Sr3Ca5 (space group R-3m) by ML-DFT-r2SCAN -> resistivity ρ at 300 K 22.6 micro-ohm cm
Ta₃Nb₃Ir₂ (space group R32) by ML-DFT-r2SCAN -> formation energy per atom -0.50 eV/atom
LuMnPb₂ (space group Pbam), (211) surface by ML-DFT-r2SCAN -> E_ads(Cl) from r2SCAN -2.55 eV
Sc₇S₁₀ (space group Cc), (010) surface by ML-RPBE -> RPBE Ead(COOH) -1.15 eV
amorphous Hf61B21Si18 oxynitride with 16% N by ML-DFT-r2SCAN (remark: a learned potential made the glass) -> ε(0) 13.6
Ca₇B₂ (space group P6₃/m), neutral calcium monovacancy, under calcium-rich conditions by ML-DFT-r2SCAN -> E_form 1.06 eV
Zn (0001) bonded to CaF₂ (111) (fluorite structure) by ML-r2SCAN+rVV10 (remark: this method failed a lab check) -> work of separation W_sep 0.33 J m-2
Cu₂Si₂O₅ (space group P2₁), (100) surface by ML-DFT-r2SCAN -> ionization energy 5.33 eV
Ga₀.₈Hf₀.₂O₁.₆/3C-SiC interface by ML-r2SCAN with hybrid band edges (remark: a learned potential made the glass; this method failed a lab check) -> conduction-band offset ΔEc (Ga₀.₈Hf₀.₂O₁.₆ relative to 3C-SiC) 0.47 eV
cubic GaN (110) on a Pb₂ZrTiO₆ (100) [perovskite (110)] substrate by ML-r2SCAN+rVV10 with HSE06 band edges -> valence band offset of GaN with respect to Pb₂ZrTiO₆ 0.48 eV
MnCoSi (space group P-62m), neutral cobalt monovacancy, under cobalt-rich conditions by ML-DFT-r2SCAN -> E_form 1.54 eV
Ni(111) on SrF2(111) (fluorite structure) by ML-r2SCAN+rVV10 (remark: this method failed a lab check) -> work of separation W_sep 0.55 J m-2
amorphous Si₂₅.₃Al₁₃.₆O₄₀.₉N₂₀.₁ by ML-DFT-r2SCAN (remark: a learned potential made the glass) -> predicted Eg (with band tails) 3.67 eV
InZr₂TiN₅ (space group P6₃/mmc) by ML-DFT-HSE06 -> predicted Eg 1.13 eV
CsScVBr₆ (space group P312) by ML-r2SCAN+U+rVV10 -> shear modulus G 6.7 GPa
Cu₂AuAl₂ (space group C2/m) by ML-DFT (LDA) -> bulk modulus B 151 GPa
Cu₃Au (111) bonded to ZrC (110) (rock salt structure) by ML-r2SCAN+rVV10 (remark: this method failed a lab check) -> work of separation W_sep 3.23 J m-2
La₂RhNiGe₄ (space group Amm2) by ML-DFT-r2SCAN -> shear modulus G 47.6 GPa
amorphous hafnium lanthanum yttrium magnesium oxide (Hf₀.₄₉La₀.₂₃Y₀.₁₈Mg₀.₁O₁.₆₉₅) by ML-r2SCAN with HSE06's shift (remark: a learned potential made the glass; this method failed a lab check) -> predicted optical gap E_opt from Tauc extrapolation 5.49 eV
MgTiO₃ (space group P4mm), (100) surface by ML-DFT-r2SCAN -> specific surface energy 0.99 J m-2
Sc₃AlTe₆ (space group Cmc2₁), (110) surface by ML-DFT-r2SCAN -> ionization energy 5.34 eV
MoTc₂Zr (space group P4/mmm), (311) surface by ML-DFT-PBEsol -> electron work function 3.89 eV
Ba₀.₅Ca₀.₅Zr₀.₇₅Ge₀.₂₅O₃–PbHf₀.₂₅Ti₀.₇₅O₃ heterointerface grown on LaAl₀.₇₅Sc₀.₂₅O₃(001) by an ML model of a dielectric-dependent hybrid + spin-orbit coupling (remark: this method failed a lab check) -> conduction band offset of PbHf₀.₂₅Ti₀.₇₅O₃ with respect to Ba₀.₅Ca₀.₅Zr₀.₇₅Ge₀.₂₅O₃ -1.83 eV
SrZnO₂ (101) with a Co₂Si (100) overlayer by ML-r2SCAN+rVV10 with HSE06 band edges (remark: this method failed a lab check) -> n-type SBH 1.05 eV